Learned estimates of DFT results (not simulated directly):

With ML-r2SCAN+rVV10, we obtain for the (301) surface of Fr2CuF6 [I4/mmm] a surface energy of 0.2 J/m².